Calculated results with some random noise added

Crystal & Symmetry & Case & Method & Remark & Result \\
\hline
polar orthorhombic HfO2 & - & nearest-neighbour configuration of interstitial H and interstitial H & approximate HSE06 & - & binding energy in the neutral charge state 3.05 eV \\
wurtzite AlN & P63mc & Ca on Al's site next to a vacancy of Al & approximate HSE06 & Ca_Al–v_Al can rearrange into a lower defect; v_Al can rearrange into a lower defect & binding energy of the pair in charge state -2 0.01 eV \\
orthorhombic Si2N2O & - & first-neighbour pair formed by an interstitial H atom and Al occupying one Si site & approximate HSE06 & - & energy lowering upon pairing, Al_Si(-1) + H_i(+1) → Al_Si–H_i(0) 1.15 eV \\
beta-Ga2O3 & C2/m & nearest-neighbour configuration of Cl occupying one O site and Zr occupying one Ga site & approximate HSE06 & the host may rearrange around Cl_O–Zr_Ga(0); at or just beyond a band edge in HSE06 & transition level below conduction band (+2/0) -0.28 eV \\
CaF2 & - & mobile interstitial Cr in the +3 charge state, fluorite-type, unpaired electrons: 3 & approximate r2SCAN & - & long-range migration barrier (in all three dimensions) 1.95 eV \\
2H-WSe2 & - & N on Se's site next to P on Se's site & approximate HSE06 & - & binding energy for all-neutral constituents 0.12 eV \\
3C-SiC & - & vacancy of C next to a vacancy of Si & approximate HSE06 & - & transition level above valence band (+1/0) 1.76 eV \\
zinc-blende ZnSe & - & Al at a Zn site next to a vacant Zn site & approximate HSE06 & - & binding energy (positive if they attract) (Al_Zn(+1) + v_Zn(-1) → Al_Zn–v_Zn(0)) 0.38 eV \\
Si-I & - & Zn_Si substitutional defect and an interstitial Cr atom side by side & approximate HSE06 & - & complex binding energy, Zn_Si(-1) + Cr_i(+1) → Zn_Si–Cr_i(0) 1.3 eV \\
diamond & - & H interstitial immediately neighbouring one Ge atom in place of a host C atom & approximate HSE06 & Ge_C–H_i(0) is lower with its parts further apart & binding energy (positive if they attract) (between neutral defects) -0.56 eV \\
rhombohedral LaAlO3 & R-3c & N at an O site beside N at an O site & approximate HSE06 & - & binding energy (positive if they attract) (Fermi level at the conduction band's bottom) -0.14 eV \\
zinc-blende ZnTe & - & Al_Zn-V_Te complex & approximate HSE06 & Al_Zn–v_Te can rearrange into a lower defect; v_Te can rearrange into a lower defect & binding energy (positive if they attract) (Al_Zn(+1) + v_Te(+2) → Al_Zn–v_Te(+3)) -1.29 eV \\
β-Si3N4 & - & complex of substitutional B on the Si sublattice and a Ti_Si substitution & approximate HSE06 & - & defect-pair binding energy for B_Si(0) + Ti_Si(0) → B_Si–Ti_Si(0) 0.75 eV \\
argutite (GeO2) & - & nearest-neighbour configuration of the O monovacancy and a vacancy left by a missing O atom & approximate HSE06 & v_O–v_O(+4) may not be converged & fixed-charge binding energy for v_O(+2) + v_O(+2) → v_O–v_O(+4) -0.4 eV \\
SiGe, ordered as zinc blende (the real alloy is random) & - & vacant Si site beside a Sb_Si substitution & approximate HSE06 & Sb_Si–v_Si(+1) can rearrange into a lower defect; Sb_Si–v_Si can rearrange into a lower defect & binding energy with the Fermi level at the valence band's top 0.28 eV \\
rutile SnO2 & P42/mnm & Ga at a Sn site paired with N on the O site & approximate HSE06 & - & neutral-state association energy 0.45 eV \\
wurtzite GaN & P63mc & substitutional As on the N site in the first coordination shell of one As atom in place of a host N atom & approximate HSE06 & - & location of ε(+1/0) above the valence band edge 1.37 eV \\
corundum (Al2O3) & - & Mg on Al's site next to Y on Al's site & approximate HSE06 & - & pair binding energy at total charge 0 0.22 eV \\
bulk 2H-MoS2 & - & fluorine atom occupying a sulfur site next to oxygen on the sulfur site & approximate HSE06 & - & binding energy (positive if they attract) (F_S(+1) + O_S(0) → F_S–O_S(+1)) -0.09 eV \\
bixbyite In2O3 & Ia-3 & zinc replacing an indium atom beside titanium substituting for indium & approximate HSE06 & the host may rearrange around Ti_In–Zn_In(+2); the host may rearrange around Zn_In(+1) & Fermi-level-dependent binding energy at the host's own trapped hole's level -0.46 eV \\
A-La2O3 & - & interstitial O next to Si on the La sublattice & approximate HSE06 & - & ε(+1/-1) − E_V 2.02 eV \\
monoclinic ZrO2 & - & +5 state of As on interstitial sites & approximate r2SCAN & - & migration barrier (along [1 0 1]) 2.76 eV \\
bixbyite Y2O3 & - & one Ge atom in place of a host Y atom as a nearest neighbour of Al at a site normally held by Y & approximate HSE06 & the host may rearrange around Al_Y–Ge_Y(+3) & complex binding energy for total charge +3 0.76 eV \\
Sc2O3 & - & mobile interstitial Fe [+1], bixbyite, unpaired electrons: 3 & approximate r2SCAN & - & energy barrier for diffusion (excluding formation) (in all three dimensions) 1.15 eV \\
zinc-blende GaSb & - & H interstitial, q = -1 & approximate HSE06 & - & long-range migration barrier (in all three dimensions) 0.98 eV \\
α-quartz SiO2 & - & S at an O site & approximate HSE06 & S_O(+2) may not be converged; the host may rearrange around S_O(+2) & thermodynamic +2/+1 level above the valence band -0.47 eV \\
rock-salt MgO & - & complex of B substituting for Mg and the Mg vacancy & approximate HSE06 & - & fixed-charge binding energy (q = -1) 1.71 eV \\
BN & F-43m & interstitial Ni diffusion, zinc-blende, charge 0 & approximate r2SCAN & - & migration enthalpy (in all three dimensions) 1.73 eV \\
SrTiO3 & - & Mg_i with charge +2, tetragonal & approximate HSE06 & - & migration barrier (in all three dimensions) 0.75 eV \\
GaP & F-43m & Ta atom at an interstitial site [0], zinc-blende, unpaired electrons: 1 & approximate r2SCAN & The search reached its limit of time before it had tried every likely hop, so a lower path is likelier than usual; If the spin changes on the way, to 3 unpaired electrons, the barrier in r2SCAN could be as low as 1.66 eV; If the spin changes on the way, to 3 unpaired electrons, the barrier in HSE06 could be as low as 1.70 eV & migration energy (in all three dimensions) 1.34 eV \\
BAs & F-43m & Ti in interstitial configuration in the 0 charge state, zinc-blende, unpaired electrons: 2 & approximate r2SCAN & - & energy barrier for diffusion (excluding formation) (in all three dimensions) 2.53 eV \\